Properties predicted by machine learning for possibly hypothetical materials (not calculations).

glassy AlSrOx (Al:Sr = 64:36) was studied in ML-r2SCAN+rVV10 (remark: a learned potential made the glass), where its formation energy equals -3.26 eV/atom.
bilayer YS3 was studied in ML-r2SCAN+rVV10 (remark: this method failed a lab check), where its work of separation equals 0.328 J/m².
trigonal InNb2S2 in P-3m1 was studied in ML-DFT (r2SCAN), where its phonon-limited resistivity at 300 K equals 82 μΩ cm.
Within ML-DFT (r2SCAN), a neutral Sb vacancy in Ta2Ti24Sb9C12N in R-3m (Sb-rich) is found to have a formation energy of 0.88 eV.
Within ML-DFT (r2SCAN), a neutral manganese vacancy in hexagonal MnY3Si5 in P6/mmm (Mn-rich) is found to have a formation energy of 0.61 eV.
Within ML-hybrid DFT (HSE06), a silver vacancy in tetragonal GaInAg2S4 in I-4 (remark: further charges may be stable) is found to have a transition level above valence band (0/-1) of 0.07 eV.
a Pt3Si/AlSb (001) Schottky contact was studied in ML-r2SCAN with HSE06 band edges (remark: this method failed a lab check), where its electron barrier equals 1.01 eV.
Within ML-DFT (r2SCAN), Ta and K on each other's sites in orthorhombic Ta3LiK2O9 in Pbam (charge: 0) is found to have an energy to exchange two nearby atoms of 4.32 eV.